F6Se(100) (space group Im-3m, cubic); ML-r²SCAN+rVV10; E_surf: 0.08 J/m2
Ag3O12SrW4 (space group C2/m, monoclinic); ML-r²SCAN; bulk modulus B_0: 198 GPa
CaPt2Y3 (space group Pmc21, orthorhombic); ML-r²SCAN; bulk modulus B_0: 67 GPa
Ti3Gd2H2 (space group Immm); ML-r²SCAN; bulk modulus B_0: 75 GPa
In2MgSn5 (space group Imm2, orthorhombic); ML-r²SCAN; shear modulus G: 7.8 GPa
Zn4O5Sn2 (space group P2/m); ML-r²SCAN; shear modulus G: 24.4 GPa
interface of ZnCdSe (6.25% Zn) with InGaAs (68.75% In) on a (001) Zn0.125Cd0.875Se substrate; ML-HSE06 + spin-orbit coupling (remark: this method failed a lab check); VBM of Zn0.0625Cd0.9375Se relative to In0.6875Ga0.3125As: -0.82 eV
interface of AlGaAs (43.75% Al) with In0.125Al0.25Ga0.625As on a (110) Ge substrate; ML-HSE06 + spin-orbit coupling (remark: this method failed a lab check); CBM of In0.125Al0.25Ga0.625As relative to Al0.4375Ga0.5625As: -0.24 eV
Ag5TeO5 (space group C2/m); ML-r²SCAN; formation energy: -0.46 eV atom⁻¹
interface of AlGaP (31.25% Al) with ZnMgS (6.25% Zn) on a (001) InAs substrate; ML-HSE06 + spin-orbit coupling (remark: this method failed a lab check); CBM of Zn0.0625Mg0.9375S relative to Al0.3125Ga0.6875P: 0.78 eV
GeO(SO4) (space group C2/c); ML-HSE06; high-frequency dielectric constant: 2.86
Ca2InNbO6 (space group P-1); ML-r²SCAN; high-frequency dielectric constant: 4.33